| Crystal | Functional | Remark | Average coordination number |
|---|---|---|---|
| amorphous Ge3Al68In29 | ML-r²SCAN+rVV10 | a learned potential made the glass | 8 |
| amorphous Fe52P16Si32 | ML-r²SCAN | a learned potential made the glass | 11 |
| amorphous Ga17Te76Sb7 | ML-r²SCAN+rVV10 | a learned potential made the glass | 3 |
| amorphous Co89H11 (mass density 1.748 g cm⁻³) | ML-r²SCAN+rVV10 | a learned potential made the glass; the potential biases the coordination | 10 |
| amorphous Zr55Si36Ni9 | ML-r²SCAN | a learned potential made the glass | 12 |
| amorphous Fe62Zr25Ni13 | ML-r²SCAN | a learned potential made the glass | 12 |
| amorphous Co65Al17Ta18 | ML-r²SCAN | a learned potential made the glass | 13 |
| amorphous Sb17Si22Ge16Se45 | ML-r²SCAN+rVV10 | a learned potential made the glass | 3 |
| amorphous Sb27In24Ga8Te41 | ML-r²SCAN+rVV10 | a learned potential made the glass | 3 |
| amorphous Ge13Se56Te31 | ML-r²SCAN+rVV10 | a learned potential made the glass | 2 |
| amorphous Al77N23 | ML-r²SCAN | a learned potential made the glass | 9 |
| amorphous Fe63B37 | ML-r²SCAN | a learned potential made the glass | 12 |
| amorphous Fe55B34P11 | ML-r²SCAN | a learned potential made the glass | 11 |
| amorphous C67Si15N12O6 at 2.955 g/cm³ | ML-r²SCAN+rVV10 | a learned potential made the glass; the potential biases the coordination | 3 |
| amorphous Y53Ni47 | ML-r²SCAN | a learned potential made the glass | 12 |
| amorphous As45Ge25Te30 | ML-r²SCAN+rVV10 | a learned potential made the glass | 3 |